Surrogate-model predictions

Compound  Space group  Case  Theory  Result
hexagonal La2O3  P-3m1, trigonal  (Ga_La + Hf_La) complex  estimated HSE06  binding energy (positive if they attract) (Ga_La(-2) + Hf_La(+1) → Ga_La–Hf_La(-1)) 0.48 eV
corundum (Al2O3)  -  (Sn_Al + V_Al) complex  ML-estimated HSE06  binding energy (positive if they attract) (between neutral defects) 5.61 eV
BN  F-43m, cubic  (F_N + S_N) complex  surrogate HSE06  binding energy (positive if they attract) (F_N(+2) + S_N(+1) → F_N–S_N(+3)) -1.4 eV
GaN  -  (In_Ga + V_N) complex  surrogate HSE06  binding energy (positive if they attract) (In_Ga(0) + v_N(+3) → In_Ga–v_N(+3)) 0.08 eV
monoclinic HfO2  -  (Ag_Hf + Zr_Hf) complex  surrogate HSE06  binding energy (positive if they attract) (Ag_Hf(-1) + Zr_Hf(0) → Ag_Hf–Zr_Hf(-1)) 0.08 eV
AlN  -  (Ca_Al + Cl_N) complex  surrogate HSE06  binding energy (positive if they attract) (Fermi level at the valence band's top) 0.18 eV
4H-SiC  P63mc, hexagonal  (Pt_Si + V_C) complex  estimated HSE06  binding energy (positive if they attract) (Pt_Si(-2) + v_C(0) → Pt_Si–v_C(-2)) 3.29 eV
bixbyite In2O3  Ia-3, cubic  (Be_In + Hf_In) complex  ML-predicted HSE06  binding energy (positive if they attract) (Be_In(0) + Hf_In(+1) → Be_In–Hf_In(+1)) 0.2 eV